tetragonal copper gallium sulfide (P-4m2); ML-HSE06; electronic permittivity 6.41
monoclinic Mg2ZnTe3 (C2/m); ML-HSE06; electronic permittivity 6.49
Be2TeSe (I-42d); ML-HSE06; electronic permittivity 6.26
triclinic KIC4O4Cl2 (P1); ML-r2SCAN; electronic permittivity 2.80
Y11AlF36 (P1); ML-HSE06; electronic permittivity 2.36
monoclinic Cs2Be3I8 (Cm); ML-HSE06; electronic permittivity 3.19
monoclinic BiTa3O9 (P21/m); ML-HSE06; electronic permittivity 5.13
YBiO3 (R3c); ML-HSE06; electronic permittivity 4.50
monoclinic GeVN3 (P21); ML-r2SCAN; electronic permittivity by r2SCAN 7.29
orthorhombic barium yttrium oxide (Pnma); ML-r2SCAN; electronic permittivity by r2SCAN 3.99
Sr2ScInS5 (Cmc21); ML-r2SCAN; electronic permittivity 5.63
tetragonal Hf8Ti4V4Sb2O39 (P-4m2); ML-r2SCAN; electronic permittivity by r2SCAN 4.93
monoclinic Sr3AlSi8AsN14 (P21/c); ML-r2SCAN; electronic permittivity 4.40
triclinic BaRu2O5 (P-1); ML-HSE06; electronic permittivity 6.84
orthorhombic CoAuO3 (Pbca); ML-r2SCAN+U and HSE06; electronic permittivity 7.34
K2CuVTe4 (Fddd); ML-r2SCAN; electronic permittivity by r2SCAN 7.93